Estimated by a model fitted to DFT

* P-31c Ti3O(10-10) on Fm-3m Co2MnGe(111): ML-estimated r²SCAN+rVV10 work of interfacial separation 4.53 J/m2
* NbSe2(0001)/TiH2(112) interface: ML-estimated r²SCAN+rVV10 work of interfacial separation 1.78 J/m2
* Ni3Ge(100)/WC(10-10) interface: ML-estimated r²SCAN+rVV10 work of interfacial separation 5.25 J/m2
* K(110) coating on HfSi(111): ML-estimated r²SCAN+rVV10 (remark: this method has passed no lab check, and failed one on pairs that react) work of separation (WoS) 0.89 J/m2
* Fm-3m TiN(100) on R-3m KNdS2(0001): ML-estimated r²SCAN+rVV10 (remark: this method failed a lab check: work of separation) work of interfacial separation 0.25 J/m2
* ZrGe2(010)/Co2Si(001) interface: ML-estimated r²SCAN+rVV10 work of interfacial separation 3.85 J/m2
* MnTe(10-12)/NaYS2(10-14) interface: ML-estimated r²SCAN+rVV10 work of interfacial separation 0.53 J/m2
* MgO2H2(0001)/Rb2HgO2(001) interface: ML-estimated r²SCAN+rVV10 work of interfacial separation 0.34 J/m2
* PtSe2(0001)/ZrNi3(10-10) interface: ML-estimated r²SCAN+rVV10 work of interfacial separation 2.06 J/m2
* TaN(10-10) (P-62m)/Cu3Al(100) interface: ML-estimated r²SCAN+rVV10 work of interfacial separation 3.2 J/m2
* Ir3Si4(100)/YB4(100) interface: ML-estimated r²SCAN+rVV10 work of interfacial separation 3.08 J/m2
* Dy(10-10)/VIr3(110) interface: ML-estimated r²SCAN+rVV10 work of interfacial separation 4.91 J/m2
* Pm-3m YbHg(110) on Fm-3m TaN(100): ML-estimated r²SCAN+rVV10 work of interfacial separation 1.83 J/m2
* SrCaSi(100)/RuP2(001) interface: ML-estimated r²SCAN+rVV10 work of interfacial separation 2 J/m2
* Ru(0001) coating on VN(001): ML-estimated r²SCAN+rVV10 (remark: this method has passed no lab check, and failed one on pairs that react) work of separation (WoS) 2.86 J/m2
* YCu5(0001)/Ni3Ge(111) interface: ML-estimated r²SCAN+rVV10 work of interfacial separation 3.65 J/m2
* Pd3Sn(111)/Zr2Si(001) interface: ML-estimated r²SCAN+rVV10 work of interfacial separation 3.63 J/m2
* P-3m1 Ta2C(01-11) on I4/mmm TiH2(112): ML-estimated r²SCAN+rVV10 work of interfacial separation 3 J/m2
* Be(0001)/NiB(010) interface: ML-estimated r²SCAN+rVV10 work of interfacial separation 3.07 J/m2
* AgMg(110) coating on LaAlO3(10−10): ML-estimated r²SCAN+rVV10 (remark: this method failed a lab check: a work of adhesion's change between two substrates) work of separation (WoS) 0.94 J/m2
* P63mc Ru7B3(10-10) on P63/mmc MnAs(10-11): ML-estimated r²SCAN+rVV10 work of interfacial separation 3.36 J/m2
* Ti2O3(0001)/PrBr3(10-10) interface: ML-estimated r²SCAN+rVV10 (remark: this method failed a lab check: work of separation) work of interfacial separation 0.77 J/m2
* fcc Co(100)/Pr2O2S(0001) interface: ML-estimated r²SCAN+rVV10 (remark: this method failed a lab check: work of separation) work of interfacial separation 1.48 J/m2
* P4/mmm MnPd(110) on P63/mmc Tb(0001): ML-estimated r²SCAN+rVV10 work of interfacial separation 3.34 J/m2
* Fd-3m YNi2(110) on P21/m HfSe3(10-1): ML-estimated r²SCAN+rVV10 (remark: this method failed a lab check: work of separation) work of interfacial separation 2.85 J/m2
* Gd2BiO2(001)/LaNi2(100) interface: ML-estimated r²SCAN+rVV10 work of interfacial separation 2.44 J/m2
* Pm-3m YPd3(100) on R-3m Ti5Al2C3(0001): ML-estimated r²SCAN+rVV10 work of interfacial separation 4.59 J/m2
* CuSe2(010)/GeSb2Te4(0001) interface: ML-estimated r²SCAN+rVV10 (remark: this method failed a lab check: work of separation) work of interfacial separation 0.32 J/m2
* Ni3Se2(10-11)/TiO2(100) (P42/mnm) interface: ML-estimated r²SCAN+rVV10 (remark: this method failed a lab check: work of separation) work of interfacial separation 0.5 J/m2
* Be(0001) coating on ScB2(10−11): ML-estimated r²SCAN+rVV10 (remark: this method has passed no lab check, and failed one on pairs that react) work of separation (WoS) 2.62 J/m2
* TiSb2(110)/BaO(100) interface: ML-estimated r²SCAN+rVV10 (remark: this method failed a lab check: work of separation) work of interfacial separation 0.62 J/m2
* Cu(111) on PtSi(210) (MnP structure): ML-estimated r²SCAN+rVV10 (remark: this method has passed no lab check, and failed one on pairs that react) work of separation (WoS) 2.7 J/m2